Values estimated by a neural network (not calculations):

[ML-PBEsol + spin-orbit coupling] trigonal In2Pb (P-3m1): resistivity ρ at 300 K = 18 μΩ·cm
[ML-r2SCAN with HSE06's shift] amorphous N51Sc28Al21 oxide (remark: a learned potential made the glass; this method failed a lab check): estimated optical band gap E_g from the Tauc plot = 4.6 eV
[ML-HSE06] KSc6O4 (Cmcm): estimated energy gap = 0.0 eV
[ML-r2SCAN] tetragonal SnRu2Mg (P4/mmm): plasma energy = 6.1 eV
[ML-r2SCAN with HSE06 band edges] ScPd3 on O-terminated diamond(001) (remark: this method failed a lab check): Schottky barrier Φ_n = 3.6 eV
[ML-HSE06] monoclinic SrBO3H (P21/c): estimated energy gap = 6.4 eV
[ML-r2SCAN] triclinic PtTiTe2O8 (P1): average electron effective mass = 1.6 m₀
[ML-r2SCAN] cubic Na2S (Fm-3m), at 300 K: lattice contribution to thermal conductivity in the isotopically pure limit = 7 W m-1 K-1